| Compound | Symmetry | Functional | Bulk modulus [GPa] |
|---|---|---|---|
| Ti₆In₂H | Fm3̄m | ML-r2SCAN meta-GGA | 110 |
| BaPbZr2S6 | P21/m | ML-r2SCAN+rVV10 | 57 |
| CuAsHfO₃ | Cmcm | ML-r2SCAN meta-GGA | 97 |
| C₃H₁₂Na₂N₆O₇S | C2/c | ML-r2SCAN+rVV10 | 27.9 |
| Cs₂Ca₅B₄N₈ | C2/c | ML-r2SCAN meta-GGA | 57 |
| Li₄Cr₂Ti₃Fe₃O₁₆ | Cm | ML-r2SCAN+U | 152 |
| Ca₅LaAu₆ | Cmmm | ML-r2SCAN meta-GGA | 57 |
| MgV₂Sn₂Te₅O₅ | Fd3̄ | ML-r2SCAN+U | 43.3 |
| Li₂RhSn₃ | P6₃/mmc | ML-r2SCAN meta-GGA | 70 |
| Ba₂Pr₅Zn₂In₂Ga₇ | Imm2 | ML-r2SCAN meta-GGA | 53 |
| lithium metaaluminate | P6₃/mmc | ML-r2SCAN meta-GGA | 157 |
| Pd₃CuZn₆ | P2₁/m | ML-r2SCAN meta-GGA | 138 |
| Bi₃CuO₆ | Cmmm | ML-r2SCAN+U | 120 |
| YScGa₆Ni₁₅Pd₃ | Cmmm | ML-r2SCAN meta-GGA | 176 |
| LaCuSc₂S₄ | Cmcm | ML-r2SCAN meta-GGA | 88 |
| La10Ga3Si2B5 | P222 | ML-r2SCAN meta-GGA | 55 |